ML-r2SCAN+rVV10 on a learned potential's paths gives interstitial Se (Se_i) diffusion in CaSe (space group F-43m, no. 216) (path: the easiest) an E_m of 0.42 eV. ML-r²SCAN predicts that La3MgPO8 (space group P-4, no. 81) (remark: without LO-TO splitting) has a highest-frequency Γ mode without LO–TO splitting of 910 cm⁻¹. ML-r²SCAN predicts that Ru3Ti on amorphous HfO2 (remark: a learned potential made the glass) has a work of separation with slabs frozen at the interface geometry of 2.72 J m⁻². ML-r²SCAN predicts that TiTl4Pb3O14 (space group I4/mcm) has a κ_L (avg., isotopically pure, 300 K, r2SCAN-BTE) of 1.66 W/m·K.